A fitted model's guesses for real and hypothetical materials (not first-principles results)

We ran ML-DFT (r2SCAN) on N solute in Ni at 700 K and found that its free energy of segregation to grain boundaries is -0.83 eV.